Machine-learning estimates for real and hypothetical materials (not simulated directly):

compound & space group & method & bulk modulus [GPa] \\
\hline
HfRb$_2$N$_3$O$_9$F$_3$ & P$\bar{4}$3m & ML-r2SCAN & 17.6 \\
ZnAs$_2$Br$_2$ & R$\bar{3}$m & ML-r2SCAN+U+rVV10 & 27.7 \\
Y$_4$GeSnTe$_2$ & P2/m & ML-r2SCAN+rVV10 & 62 \\
IrCa$_6$Sr & P2$_1$/m & ML-r2SCAN & 17.8 \\
RuRh3In4 & P4/mmm & ML-r2SCAN+rVV10 & 183 \\
Au$_2$PdMo$_8$V$_4$Th$_3$N$_6$ & P3m1 & ML-r2SCAN & 219 \\
Zr$_4$BaTe$_8$ & R$\bar{3}$m & ML-r2SCAN & 25.0 \\
BaSi$_7$N$_{10}$ & Pc & ML-r2SCAN & 174 \\
Al$_3$Sc$_4$Y$_2$N$_3$ & C2/c & ML-r2SCAN & 109 \\
Zr2TiN4 & Cmc21 & ML-r2SCAN & 232 \\
Pt$_3$SnHf$_4$O$_{16}$ & C2/m & ML-r2SCAN & 223 \\
Ga$_2$Au$_4$MgLa & R$\bar{3}$m & ML-r2SCAN & 91 \\